Machine-learning estimates, not calculations

{"formula": "TiRe(110)/Ti2C(100) interface", "xc": "ML-r2SCAN+rVV10", "work of separation (WoS) [J/m²]": 4.28}
{"formula": "NbPd3(001)/RuAl(100) interface", "xc": "ML-r2SCAN+rVV10", "work of separation (WoS) [J/m²]": 6.09}